Estimates, from a fitted model

For each compound: ML-estimated coefficient of thermal expansion [ppm/K]; ML-estimated ΔH_f [eV/atom]; ML-estimated Debye temperature [K]
Ba4SiW2O12 = 11 -3.0 310
LiGaGe2O6 = 6.8 -2.1 510
Cr0.5Fe0.5AgO2 = 6.2 -1.4 340
LiAlS2 (lithium aluminum disulfide) = 9 -1.5 420
Ge19Pt11 = 12 -0.38 270
ScI3 (scandium iodide) = 25 -1.4 130
Nb2AsB0.5C0.5 = 7.9 -0.77 500
B2SbP = 4.1 -0.14 610
LuMg3V4O12 = 9 -2.9 560
Hf2ErC = 6.7 -0.63 290
LaCoPS (P4/nmm) = 13 -1.5 350
GeSeS = 12 -0.40 190
Fe1.7Co0.3O3 = 10 -1.7 560
Ni2.66Al0.34O4 = 10 -1.4 500
Au3As7 = 13 -0.03 230
hexagonal BrCl5 (No. 194) = 46 -0.14 140
Sr3In2Si6O18 = 7.2 -3.0 500
Sr3.2Ca0.8Ti3O10 = 11 -3.4 530
F (fluorine) = 44 -0.22 160